ML-DFT (r2SCAN) predicts that a (11-20)-oriented surface of copper scandium selenide CuScSe2 in R3m, No. 160 has an ionization energy of 5.11 eV.
ML-r2SCAN+rVV10 gives the B14H24 (001) surface in C2/m, No. 12 an ionization energy of 7.04 eV.